non-crystalline Ba-Zr-O-N (cation ratio Ba:Zr = 78:22, N/(N+O) = 0.15) was studied in ML-r2SCAN+rVV10 (remark: a learned potential made the glass), where its elastic modulus (E) equals 45.1 GPa.

a-Y–Ti (62 at.% Y and 38 at.% Ti) was studied in ML-r2SCAN meta-GGA (remark: a learned potential made the glass; the modulus is about 15% above a fully relaxed glass's), where its elastic modulus (E) equals 43.7 GPa.

Within ML-r2SCAN+rVV10, non-crystalline Zn-In-O (cation ratio Zn:In = 77:23) (remark: a learned potential made the glass) is found to have an elastic modulus (E) of 95 GPa.

Within ML-r2SCAN+rVV10, non-crystalline InZnGaGeOx (In:Zn:Ga:Ge = 54:28:12:6) (remark: a learned potential made the glass) is found to have an elastic modulus (E) of 103 GPa.

amorphous Ga62Sn30Hf8 oxide was studied in ML-r2SCAN+rVV10 (remark: a learned potential made the glass), where its elastic modulus (E) equals 130 GPa.

Within ML-r2SCAN meta-GGA, a-Fe–Zr–B (67 at.% Fe, 15 at.% Zr and 18 at.% B) (remark: a learned potential made the glass; the modulus is about 15% above a fully relaxed glass's) is found to have an elastic modulus (E) of 145 GPa.

non-crystalline Hf-Al-O-N (cation ratio Hf:Al = 63:37, N/(N+O) = 0.35) was studied in ML-r2SCAN+rVV10 (remark: a learned potential made the glass), where its elastic modulus (E) equals 166 GPa.

non-crystalline Mg–Te (14 at.% Mg and 86 at.% Te) was studied in ML-r2SCAN+rVV10 (remark: a learned potential made the glass), where its elastic modulus (E) equals 22.0 GPa.

amorphous Si60Al25La9B6 oxynitride with 49% N was studied in ML-r2SCAN+rVV10 (remark: a learned potential made the glass), where its elastic modulus (E) equals 146 GPa.

Within ML-r2SCAN+rVV10, non-crystalline La–Ni–N (84 at.% La, 9 at.% Ni and 7 at.% N, ρ = 2.412 g/cm³) (remark: a learned potential made the glass) is found to have an elastic modulus (E) of 40.4 GPa.

Within ML-r2SCAN+rVV10, non-crystalline Ag–Se (43 at.% Ag and 57 at.% Se) (remark: a learned potential made the glass) is found to have an elastic modulus (E) of 33.5 GPa.

non-crystalline Zr–As–S (23 at.% Zr, 61 at.% As and 16 at.% S) was studied in ML-r2SCAN+rVV10 (remark: a learned potential made the glass), where its elastic modulus (E) equals 57 GPa.